Machine-learning estimates, not calculations

estimated r2SCAN+rVV10 gives hexagonal CdSe(10-10) covered by SrSe(100) a work of separation of 0.42 J/m².
estimated r2SCAN+rVV10 predicts that Fm-3m Pt(110) on P6/mmm YB2(11-20) has a work of separation of 5.31 J/m².
estimated r2SCAN+rVV10 predicts that BaSe3(100) covered by MnO2(100) has a work of separation of 0.8 J/m².
estimated r2SCAN+rVV10 predicts that Fd-3m ZrMo2(110) on P-43m Cu3TaSe4(110) (remark: this method failed a lab check: work of separation) has a work of separation of 2.82 J/m².
estimated r2SCAN+rVV10 predicts that TaNi3(010) covered by ZrNi3(10-10) has a work of separation of 4.55 J/m².
estimated r2SCAN+rVV10 predicts that Fm-3m NdSb(100) on Pa-3 MgTe2(100) (remark: this method failed a lab check: work of separation) has a work of separation of 0.62 J/m².
estimated r2SCAN+rVV10 gives Li2S(110) covered by TaN(10-10) (P-6m2) (remark: this method failed a lab check: work of separation) a work of separation of 0.66 J/m².
estimated r2SCAN+rVV10 predicts that Ir(110) covered by Ni2In3(0001) has a work of separation of 4.07 J/m².
estimated r2SCAN+rVV10 predicts that Ga2Se3(010) covered by RbIO3(11-20) has a work of separation of 0.56 J/m².
estimated r2SCAN+rVV10 predicts that Ca2Ge(100) covered by hexagonal BN(0001) has a work of separation of 0.32 J/m².
estimated r2SCAN+rVV10 predicts that CsAuCl3(001) covered by Pt(100) (remark: this method failed a lab check: work of separation) has a work of separation of 0.45 J/m².
estimated r2SCAN+rVV10 gives HfTe3(001) covered by Mo3Ga(110) a work of separation of 2.32 J/m².